ML-r2SCAN meta-GGA predicts that Al2O3–ZrO2–Ta2O5 glass (50.4 mol% Al2O3, 34.7 mol% ZrO2, 14.9 mol% Ta2O5) (remark: a learned potential made the glass) has a static relative permittivity εr of 13.5. ML-r2SCAN meta-GGA predicts that SnO2–WO3–MgO glass (77 mol% SnO2, 15 mol% WO3, 8 mol% MgO) (remark: a learned potential made the glass) has a static relative permittivity εr of 14.4. ML-r2SCAN+rVV10 gives rhombohedral Sr4PtO6 (R-3c) a modulus of rigidity of 57 GPa. ML-r2SCAN meta-GGA gives (P,Ti)Ox-inserted amorphous SiO2/HfO2 (inserted cations: 75% P, 25% Ti) (remark: a learned potential made the glass; this method failed a lab check; the HfO2 is largely crystalline) a threshold voltage shift of -0.424 V. ML-HSE06 hybrid DFT gives the (110) face of orthorhombic LiAgIn2Te4 (P222_1) (from the bulk band edges) an ionization potential (IP) of 5.71 eV. ML-r2SCAN meta-GGA gives a Lu5Si3 contact on InGaP2 (001) a specific interfacial energy of -0.83 J m-2. ML-r2SCAN meta-GGA predicts that orthorhombic SrCaMnNi2As3Pd2 (Fmm2) has a bulk modulus K of 86 GPa. ML-r2SCAN+rVV10 predicts that trigonal Mg2Lu2Te2SeS2 (P-3m1) has a bulk modulus K of 43.8 GPa. ML-r2SCAN+rVV10 with HSE06 band edges predicts that Pm-3m CoAl(110) on R-3m Bi2Se3(0001) (remark: this method failed a lab check) has an n-type barrier height of -0.69 eV. ML-r2SCAN meta-GGA predicts that SiO2–Y2O3–La2O3–Al2O3 glass (51.9 mol% SiO2, 23.7 mol% Y2O3, 15.6 mol% La2O3, 8.9 mol% Al2O3) (remark: a learned potential made the glass) has a static relative permittivity εr of 13.3. ML-r2SCAN+rVV10 predicts that tetragonal Ni6Bi10B3Pt2Au9 (P4/mmm) has a modulus of rigidity of 21.7 GPa. ML-r2SCAN+rVV10 with HSE06 band edges predicts that a P-6c2 BaTiSi3O9 (11-20)/F-43m GaP (110) junction has a VBO (BaTiSi3O9 relative to GaP) of -3.22 eV. ML-r2SCAN+rVV10 gives monoclinic Nb3InSb6Se6O12 (P2_1/m) a bulk modulus K of 44.3 GPa. ML-r2SCAN meta-GGA predicts that the (001) face of tetragonal Sc4Ga3Ge (I-4m2) has a surface energy γ of 1.13 J m-2. ML-HSE06 + SOC predicts that the Cd0.75Mg0.25S/Al0.5Ga0.5As0.25Sb0.75 heterojunction, coherently strained to (001)-oriented InP (remark: this method failed a lab check) has a CBO (Al0.5Ga0.5As0.25Sb0.75 relative to Cd0.75Mg0.25S) of 0.79 eV. ML-r2SCAN+rVV10 predicts that P-4m2 CdZnTe2 (100) [zincblende (110)] on a F-43m AlP (110) substrate (remark: this method failed a lab check) has an interface separation energy of 0.54 J m-2. an ML model of the study of adsorption in HSE06+D4 (starting from r2SCAN's structures) predicts that the (112) face of tetragonal TiNiP2 (P4/nmm) has a HSE06+D4 adsorption energy of sulfur of -1.49 eV. ML-r2SCAN+rVV10 predicts that BL CuTeBr (remark: this method failed a lab check) has a separation work of 0.318 J m-2. ML-r2SCAN meta-GGA predicts that Co83P11C3Te3 glass (at.%) (remark: a learned potential made the glass) has a dens. of 8.37 g/cc. ML-r2SCAN+rVV10 gives the (103) face of tetragonal Co3ScTe4 (I-42m) a surface energy γ of 0.58 J m-2. ML-r2SCAN meta-GGA gives monoclinic Ti16V8Si2Bi4Sb3 (C2/m) a predicted Eg of 0.00 eV. ML-r2SCAN+rVV10 gives monoclinic K2YNpTe4P30S4 (Cc) an electron effective mass of 3.0 m_e. ML-r2SCAN+rVV10 predicts that Pm-3m ScAl3 (110) on a P-3m1 Ge2Bi2Te5 (0001) substrate (remark: this method failed a lab check) has an interface separation energy of 1.05 J m-2. ML-r2SCAN+rVV10 predicts that SmMoS3 (P3) (remark: 4f levels left out) has a predicted Eg of 0.75 eV. ML-r2SCAN+rVV10 with HSE06 band edges predicts that Cu3Au (111) on Al2O3 (11−20) (corundum structure) has an n-type barrier height of 3.39 eV. ML-r2SCAN on a learned potential's paths gives vacancy-mediated O self-diffusion in monoclinic GdNbO4 (gadolinium niobate) (C2/c) (ion charge: -2, path: the easiest) an activation barrier for hopping of 0.59 eV. ML-r2SCAN+rVV10 gives tetragonal Tl2Sn4HgSeS6 (I-4m2) a predicted Eg of 0.37 eV. ML-r2SCAN+rVV10 with HSE06 band edges gives R-3m Bi(01-12) on Pnna SnWO4(110) (remark: this method failed a lab check) an n-type barrier height of 0.12 eV. ML-r2SCAN with hybrid band edges gives InDyO3/4H-SiC (remark: a learned potential made the glass; this method failed a lab check; 4f levels left out) a conduction-edge offset (InDyO3 minus 4H-SiC) of -1.46 eV. ML-r2SCAN+rVV10 gives Nb2O5–TiO2 glass (36.1 mol% Nb2O5, 63.9 mol% TiO2) (remark: a learned potential made the glass) a Young modulus of 89 GPa. ML-r2SCAN meta-GGA predicts that monoclinic Zr5Ta2N10 (C2/m) has a bulk modulus K of 197 GPa. an ML model of the study of adsorption in HSE06 (starting from r2SCAN's structures) gives the (11-3) face of monoclinic CaAu2Zn3 (C2/m) a chlorine adsorption energy calculated with the HSE06 hybrid functional of -1.67 eV.